- CsMn₄N₂O₃ in P6̄m2: ML-r2SCAN+rVV10 G-modulus 35.0 GPa